ML estimates

Calculations on Pna21 BeSiN2(010) on R-3c Ga2O3(01-12) with ML-r2SCAN+rVV10 with HSE06 band edges yield a valence band discontinuity ΔE<sub>v</sub> (positive if higher in BeSiN<sub>2</sub>) of 1.0 eV. Calculations on CaZrN2 (space group I41/amd) with ML-r2SCAN, quasi-harmonic to first order yield a direction-averaged linear expansion coefficient α<sub>L</sub>(300 K) computed with the r2SCAN functional of 11 10⁻⁶/K. Calculations on amorphous ZrO<sub>2</sub>-MgO-SiO<sub>2</sub> (molar ratio 71:18:11) with ML-r2SCAN+rVV10 (remark: a learned potential made the glass) yield a formation energy E<sub>f</sub> of -3.5 eV atom⁻¹. With ML-r2SCAN+rVV10, we obtain for Ba<sub>2</sub>Pb<sub>8</sub>S<sub>11</sub> (barium lead sulfide) (space group Immm, orthorhombic) a bulk modulus B of 54 GPa. Calculations on C11H10N4O3 (space group P-1) with ML-HSE06 with spin-orbit coupling where it matters, averaged at 300 K, over all directions yield an avg. m<sub>h</sub>* at the HSE06 level of 8 mₑ. With ML-r²SCAN, we obtain for Be<sub>2</sub>ZnGe<sub>3</sub>Pb<sub>3</sub>O<sub>12</sub> (space group Cm, monoclinic) a G-modulus of 34 GPa. With an ML model of a dielectric-dependent hybrid + SOC, we obtain for LaLuO<sub>3</sub>/PbSn<sub>0.25</sub>Zr<sub>0.75</sub>O<sub>3</sub> on a (001) Ba<sub>0.5</sub>Pb<sub>0.5</sub>SnO<sub>3</sub> substrate (remark: this method failed a lab check) a conduction band discontinuity ΔE<sub>c</sub> (positive if higher in PbZr<sub>0.75</sub>Sn<sub>0.25</sub>O<sub>3</sub>) of -2.9 eV. With ML-r²SCAN, we obtain for Li<sub>8</sub>Sb<sub>2</sub>S (space group Immm, orthorhombic) an average electron effective mass of 0.4 mₑ. Calculations on β-Ga<sub>1.25</sub>Al<sub>0.75</sub>O<sub>3</sub>/β-Al<sub>0.25</sub>In<sub>0.5</sub>Ga<sub>1.25</sub>O<sub>3</sub> on a (010) β-Al<sub>0.5</sub>In<sub>0.5</sub>GaO<sub>3</sub> substrate with an ML model of a dielectric-dependent hybrid + SOC (remark: this method failed a lab check) yield a valence band discontinuity ΔE<sub>v</sub> (positive if higher in β-Al<sub>0.75</sub>Ga<sub>1.25</sub>O<sub>3</sub>) of -0.1 eV. Calculations on amorphous Al82Zr18 oxynitride with 47% N with ML-r2SCAN+rVV10 (remark: a learned potential made the glass) yield a dens. of 3.7 g cm⁻³. With ML-r2SCAN+rVV10, we obtain for Pd3Te2 (space group I4/mmm) (remark: without LO-TO splitting) a highest optical phonon frequency at Γ of 174 cm-1. With ML-r2SCAN+rVV10, we obtain for KNaMg<sub>2</sub>As<sub>2</sub> (potassium sodium magnesium arsenide) (space group P4mm, tetragonal) an effective mass of a hole (m*<sub>h</sub>) of 0.7 mₑ. Calculations on Ta<sub>7</sub>Si (tantalum silicide) (space group P2/m, monoclinic) with ML-r²SCAN yield a predicted band gap of 0.0 eV. With ML-r2SCAN with HSE06 band edges, we obtain for a substitutional Mg impurity at the In site in CuIn<sub>2</sub>PS<sub>2</sub> (space group I-4m2, tetragonal) (growth conditions giving the lowest defect formation energy) (remark: further charges may be stable) an energy of defect formation with the Fermi level at the gap centre of 1.0 eV. Calculations on amorphous Te<sub>62</sub>Ge<sub>31</sub>As<sub>7</sub> with ML-r2SCAN+D3 (remark: a learned potential made the glass) yield a predicted E<sub>gap</sub> (excl. tail states) of 0.9 eV. Calculations on the interface between a-HfTiO<sub>4</sub> and 1L WSe<sub>2</sub> with ML-r2SCAN with hybrid band edges (remark: a learned potential made the glass; this method failed a lab check) yield a CBO (barrier for electrons) of 0.3 eV.